formula, symmetry, functional, average sound velocity [km s⁻¹]
Y2MgV2Ge9O28, Pnma, ML-r2SCAN+U, 4.18
monoclinic SrZnV2O7, P21/c, ML-r2SCAN meta-GGA, 3.29
orthorhombic Ba4Te3S, Pmmm, ML-r2SCAN+rVV10, 2.22
tetragonal YHfSn, P4/nmm, ML-r2SCAN meta-GGA, 2.51
SrGaSn5, Fm-3m, ML-r2SCAN meta-GGA, 1.52
monoclinic Y2InAl3, Cm, ML-r2SCAN meta-GGA, 3.67
Ag2W2S3IO16, P-1, ML-r2SCAN+rVV10, 2.07
Ni5Ge, P-62m, ML-r2SCAN meta-GGA, 3.10
tetragonal NiZn5, I4/mcm, ML-r2SCAN meta-GGA, 2.69
monoclinic Zn4TeS3, C2/c, ML-r2SCAN+rVV10, 2.89
monoclinic Sr2LaMoO6, P21/c, ML-r2SCAN+U, 3.40
monoclinic Ba4MgZn3Ni4Au, P2/m, ML-r2SCAN meta-GGA, 1.70
cubic HfPdCuIn, F-43m, ML-r2SCAN meta-GGA, 2.19
hexagonal ScNi3B2, P6/mmm, ML-r2SCAN meta-GGA, 4.63
MnPdLa6, C2/m, ML-r2SCAN meta-GGA, 1.74
orthorhombic BaGaAgS3, Cmcm, ML-r2SCAN+rVV10, 2.15
NbAgPd2, P4/mmm, ML-r2SCAN meta-GGA, 2.62
trigonal Na2Ga2O(AcO3)2, P321, ML-r2SCAN+U, 2.73
orthorhombic AgCrTaCo4, Imma, ML-r2SCAN meta-GGA, 2.88
Pd2GaSb, P21/c, ML-r2SCAN meta-GGA, 2.32
trigonal Ca2Zn7CrAs4Ru4Au2, P-3m1, ML-r2SCAN meta-GGA, 2.56
orthorhombic Am4AgAsS8, Pca21, ML-r2SCAN meta-GGA, 2.02
trigonal La2N, P-31m, ML-r2SCAN meta-GGA, 1.92
tetragonal LaCoNiAs2, I-4m2, ML-r2SCAN meta-GGA, 2.85